Surrogate-model predictions

{"formula": "P3̄m1 TiSe₂(0001)/P6₃/mmc Tm(0001) interface", "xc": "ML-estimated r2SCAN+rVV10", "work of separation (WoS) [J m⁻²]": 3.07}
{"formula": "Cmcm HfSi₂(010)/Cmcm YGe(001) interface", "xc": "ML-estimated r2SCAN+rVV10", "work of separation (WoS) [J m⁻²]": 2.25}